Estimates from a network trained on simulations for possibly hypothetical materials (not first-principles results).

compound, symmetry, system, functional, remark, result
largely disordered RhZr in contact with SiO2, -, -, ML-DFT-r2SCAN, a learned potential made the glass, rigid work of separation 2.86 J/m²
C12H14N2O4SZn, "P-1, #2", -, "ML-r2SCAN, quasi-harmonic to first order", -, r²SCAN orientation-averaged coefficient of linear thermal expansion at room temperature 19.5 ppm/K
Al2La2P3, "C2/m, #12", -, ML-DFT-r2SCAN, -, plasma energy 2.60 eV
As2MgNi2, "C2/m, #12", -, ML-DFT-r2SCAN, -, estimated E_gap 0.00 eV
"amorphous B–Al–Si–Ti–O (15.4 at.% B, 15 at.% Al, 6.1 at.% Si, 1.9 at.% Ti and 61.6 at.% O)", -, -, ML-r2SCAN with HSE06's shift, a learned potential made the glass; this method failed a lab check, estimated Eg (Tauc) 4.60 eV
Ge3Sr2, "P4_12_12, #92", -, ML-DFT-r2SCAN, -, bulk modulus B0 42.9 GPa
CsNa2LiBr4, Cmcm, -, ML-r2SCAN+rVV10, -, hole mass 3.05 m_e
Sr2Ag(PO4)2, C2/m, "(110) surface, from the bulk band edges", ML-DFT-r2SCAN, -, valence band maximum below the vacuum level 5.24 eV